Estimates, from a fitted model

For each compound: ML-estimated atomic volume Ω [Å³]; ML-estimated formation enthalpy [eV per atom]; ML-estimated bulk modulus [GPa]
Eu2AsSO6: 13.47 -2.47 91
Ba<sub>7</sub>HTiF<sub>2</sub>NaO<sub>5</sub>: 22.0 -2.61 51
Zn<sub>3</sub>Ta<sub>3</sub>C<sub>6</sub>Cl<sub>2</sub>O<sub>12</sub>: 16.80 -1.69 49.7
AuZn<sub>13</sub>: 15.07 -0.09 85
HSiFeO<sub>4</sub>: 9.87 -2.17 111
K<sub>0.9</sub>Rb<sub>0.1</sub>Au<sub>13</sub>: 18.49 -0.04 133
Tl<sub>2</sub>SrTiCl<sub>2</sub>O<sub>9</sub>: 15.75 -1.32 47.8
Ag<sub>10</sub>IOS<sub>4</sub>: 20.0 -0.18 55
BSeBr: 26.2 -0.34 11.6
monoclinic SnH<sub>4</sub>N<sub>2</sub>O<sub>10</sub> (P2<sub>1</sub>/c, No. 14): 10.78 -0.72 21.3
Nb<sub>5</sub>C<sub>6</sub>: 11.00 -0.65 290
Be<sub>3</sub>Ge<sub>2</sub>Hg<sub>3</sub>K<sub>2</sub>S<sub>11</sub>: 22.1 -0.80 37.5
monoclinic LiPH<sub>3</sub>O<sub>3</sub>F (P2<sub>1</sub>/c, No. 14): 10.57 -1.81 21.3
SbAs<sub>2</sub>H<sub>18</sub>C<sub>6</sub>Cl<sub>3</sub>: 12.33 -0.12 10.2
Ca<sub>4</sub>ZnTeO<sub>6</sub>: 14.01 -2.62 98
K<sub>2</sub>Ce(NbO<sub>4</sub>)<sub>2</sub>: 15.21 -2.99 79
TaNa<sub>6</sub>C<sub>2</sub>Br<sub>3</sub>O<sub>2</sub>: 20.0 -1.41 28.6
AgTiIr<sub>2</sub>: 14.82 -0.43 224
Ni<sub>5</sub>As<sub>2</sub>S<sub>7</sub>: 15.97 -0.44 78
Sr2As2H10CCl2O11: 11.77 -1.51 33.6
CeMn0.6Zn0.4PO: 17.30 -2.13 87
Rb<sub>4</sub>Pb<sub>2</sub>Au<sub>7</sub>: 29.4 -0.30 30.2
AsBeK: 22.8 -0.50 38.1
La2ZrSe5 (Pnma): 24.5 -2.00 68